{"compound": "HfSi39C40", "space_group": "Pm", "method": "ML-r²SCAN", "bulk modulus K [GPa]": 228}